Machine-learning estimates, not calculations

[estimated HSE06] β-Ga2O3 (space group C2/m), Ca on Ga's site next to interstitial N: binding energy (attraction positive) for Ca_Ga(-1) + N_i(0) → Ca_Ga–N_i(-1) = 0.24 eV
[ML-estimated HSE06] HfO2 (space group Pca21), N occupying one O site next to B occupying one Hf site (remark: shallow levels aren't counted): depth of the 0/-2 level below the CBM = 3.52 eV
[estimated HSE06] 2H-WS2 (space group P63/mmc), nearest-neighbor pair of the sulfur vacancy and bromine on the sulfur site: binding energy at E_F = the valence band's top = 0.07 eV
[ML-HSE06] wurtzite BeO, Ti occupying one Be site with Y substituting for Be as its nearest neighbour: binding energy for Ti_Be(+2) + Y_Be(+1) → Ti_Be–Y_Be(+3) = -1.13 eV
[ML-HSE06] Ge (space group Fd-3m), Mn migration by the interstitial mechanism, diamond-cubic, charge +2: migration barrier = 0.51 eV
[surrogate HSE06] β-Si3N4, C_Si-Ta_Si complex: binding energy for C_Si(+1) + Ta_Si(+1) → C_Si–Ta_Si(+2) = 0.27 eV
[ML-estimated HSE06] rhombohedral LaAlO3, Sc on La's site next to Ti on Al's site: binding energy (positive if they attract) (Fermi level at the valence band's top) = -0.01 eV
[surrogate HSE06] SiC (space group P63mc), Zn_Si–V_Si pair in the -2 charge state, 4H: rate-limiting migration barrier = 3.87 eV
[surrogate r2SCAN] bulk 2H-MoS2, interstitial Ta atom, q = +2: activation energy for migration = 1.67 eV
[ML-HSE06] monoclinic ZrO2 (space group P21/c), Lu_Zr substitution beside a Li atom occupying a Zr site (remark: shallow levels aren't counted): location of ε(0/-1) above the valence band edge = 1.1 eV
[surrogate HSE06] cuprite Cu2O, complex of Ga replacing a Cu atom and Si on the Cu site (remark: shallow levels aren't counted): transition level for +1/0 relative to the VBM = 1.46 eV
[surrogate HSE06] alpha-quartz GeO2 (space group P3121), Sn on Ge's site next to interstitial C: binding energy (positive if they attract) (between neutral defects) = 0.64 eV
[ML-predicted HSE06] silicon, F in place of one Si atom paired with interstitial Cl: binding energy of the neutral pair = 2.9 eV
[surrogate HSE06] CuAu-type InGaAs2, La on In's site next to interstitial F, an ordered alloy: binding energy (positive if they attract) (La_In(0) + F_i(-1) → La_In–F_i(-1)) = 0.39 eV
[ML-HSE06] rutile SnO2 (space group P42/mnm), substitutional Zn on the Sn sublattice next to a Li interstitial: Fermi-level-dependent binding energy at mid-gap = 1.45 eV
[ML-predicted HSE06] α-Al2O3, Be_Al-O_i pair: complex binding energy for total charge -3 = -0.44 eV
[ML-HSE06] α-SnO, In replacing a Sn atom next to a Mn interstitial (remark: shallow levels aren't counted): thermodynamic +2/+1 level above the valence band = 0.39 eV
[surrogate HSE06] wurtzite ZnO, complex of an As_Zn substitution and fluorine in place of one oxygen atom (remark: shallow levels aren't counted): E_C − ε(+4/+2) = 1.87 eV
[ML-estimated HSE06] HfZrO4 (space group Pc), F at a site normally held by O immediately neighbouring Mg occupying one Zr site, an ordered alloy (remark: shallow levels aren't counted): thermodynamic -1/-3 level above the valence band = 5.56 eV
[surrogate HSE06] wurtzite AlN (space group P63mc), 1NN complex of Fe on the Al sublattice with Li at a site normally held by Al: binding energy in the neutral charge state = 0.4 eV
[estimated HSE06] zinc-blende ZnS, Cl_i-Cu_i complex (remark: shallow levels aren't counted): transition level for 0/-2 relative to the VBM = 3.32 eV
[surrogate HSE06] α-quartz SiO2, nearest-neighbour configuration of Zn at a site normally held by Si and Cd substituting for Si: binding energy of the -1 complex = 1.56 eV
[ML-HSE06] diamond (C), Sb at a site normally held by C directly beside H at an interstitial site: complex binding energy, Sb_C(+1) + H_i(+1) → Sb_C–H_i(+2) = -0.68 eV
[ML-estimated HSE06] zinc-blende BAs, germanium replacing a boron atom beside arsenic substituting for boron (remark: shallow levels aren't counted): transition level above valence band (+3/+2) = 0.34 eV